Estimated by a model fitted to DFT

| compound | symmetry | system | method | remark | result |
|---|---|---|---|---|---|
| 4H-SiC | - | vanadium-on-silicon substitution paired with an aluminum-on-carbon substitution | surrogate HSE06 | - | complex binding energy (Al_C^× + vanadium_Si^× ⇌ (Al_C-vanadium_Si)^×, isolated defects minus complex) 1.46 eV |
| AlN | - | manganese interstitial defect paired with an iron-on-aluminum substitution | estimated HSE06 | - | complex binding energy (Fe_Al^× + Mn_i^• ⇌ (Fe_Al-Mn_i)^•, isolated defects minus complex) 1.01 eV |
| beta-Ga2O3 | C2/m | Al on Ga's site next to N on O's site | surrogate HSE06 | - | complex binding energy (Al_Ga^× + N_O^•••• ⇌ (Al_Ga-N_O)^••••, isolated defects minus complex) -0.55 eV |
| Si | - | beryllium interstitial defect paired with a substitutional aluminum impurity | estimated HSE06 | - | complex binding energy (neutral defects, isolated defects minus complex) 1.22 eV |
| wurtzite GaN | P63mc | S on N's site next to Y on Ga's site | estimated HSE06 | - | complex binding energy (S_N^• + Y_Ga^× ⇌ (S_N-Y_Ga)^•, isolated defects minus complex) -0.15 eV |
| MgO | - | vanadium interstitial defect paired with a nickel-on-magnesium substitution | ML-predicted HSE06 | shallow levels aren't counted | trap depth Ec − Et (−2/−1) 0.24 eV |
| baddeleyite-type HfO2 | - | lithium interstitial defect paired with a tantalum-on-hafnium substitution | estimated HSE06 | - | complex binding energy (EF = Ev + Eg/2, isolated defects minus complex) -0.13 eV |
| ZrHfO4 | Pc | hydrogen interstitial defect paired with a germanium-on-zirconium substitution, ordered alloy | surrogate HSE06 | - | complex binding energy (EF = Ev + Eg/2, isolated defects minus complex) 0.41 eV |
| alpha-quartz SiO2 | - | tin-on-silicon substitution paired with a calcium-on-silicon substitution | ML-predicted HSE06 | - | complex binding energy (neutral defects, isolated defects minus complex) 0.88 eV |
| alpha-Al2O3 | R-3c | yttrium-on-aluminum substitution paired with a rhenium-on-aluminum substitution | ML-predicted HSE06 | shallow levels aren't counted | trap depth Ec − Et (+1/+2) 5.17 eV |